These calculated values have been blurred a little, so none is exact

monoclinic ZrO2, nearest-neighbor pair of a H_i interstitial and substitutional silicon on the zirconium sublattice by approximate HSE06 => defect-pair binding energy for Si_Zr(0) + H_i(+1) → Si_Zr–H_i(+1) 0.98 eV
wurtzite GaN, Ca_Ga substitution paired with Si in place of one Ga atom by approximate HSE06 => pair binding energy for a Fermi level at the conduction band's bottom 0.47 eV
B4 ZnO, Cu_Zn-Si_Zn complex by approximate HSE06 => Fermi-level-dependent binding energy at mid-gap -0.28 eV
wurtzite AlN, Be_Al-Sc_Al complex by approximate HSE06 => complex binding energy for total charge 0 -0.33 eV
monoclinic HfO2 [P21/c], substitutional Si on the Hf site with Nb on the Hf sublattice as its nearest neighbour by approximate HSE06 => neutral complex dissociation energy 0.35 eV
zinc-blende SiGe, complex of an empty Si lattice site and a vacant Ge site at nearest-neighbour separation, an ordered alloy by approximate HSE06 (remark: v_Ge–v_Si can rearrange into a lower defect; v_Ge(-1) can rearrange into a lower defect) => pair binding energy at total charge -2 1.39 eV
β-Ga2O3, Hf_Ga-In_Ga pair by approximate HSE06 => binding energy (Fermi level at mid-gap) 0.12 eV
wurtzite BeO, B_Be-H_i pair by approximate HSE06 => binding energy associated with B_Be(+1) + H_i(+1) → B_Be–H_i(+2) -1 eV
zinc-blende ZnSe [F-43m], one H atom in an interstitial position and a single N atom replacing Se on neighbouring sites by approximate HSE06 => binding energy for all-neutral constituents 4.74 eV
alpha-quartz SiO2, complex of nitrogen at an oxygen site and interstitial copper by approximate HSE06 => charge-conserving binding energy for N_O(-1) + Cu_i(+1) → N_O–Cu_i(0) 1.69 eV
bulk 2H-WSe2, complex of one P atom in place of a host Se atom and the N-on-Se substitution at nearest-neighbour separation by approximate HSE06 => binding energy (positive if they attract) (between neutral defects) 0.17 eV
sapphire (Al2O3), La_Al substitution next to substitutional Mg on the Al sublattice by approximate HSE06 => energy released by the reaction La_Al(0) + Mg_Al(-1) → La_Al–Mg_Al(-1) 0.34 eV
diamond-cubic Ge, nearest-neighbor pair of In on the Ge site and substitutional In on the Ge sublattice by approximate HSE06 => E_B (neutral) 0.13 eV
zinc-blende AlAs, Si on Al's site next to a vacancy of Al by approximate HSE06 (remark: Si_Al–v_Al can rearrange into a lower defect; v_Al can rearrange into a lower defect) => neutral complex dissociation energy 1.7 eV
4H-SiC, Mg at a Si site paired with substitutional Ti on the Si sublattice by approximate HSE06 => equilibrium binding energy at the valence band's top 0.03 eV
diamond (C), Ge_C-S_C complex by approximate HSE06 => binding energy (positive if they attract) (Ge_C(0) + S_C(0) → Ge_C–S_C(0)) -0.53 eV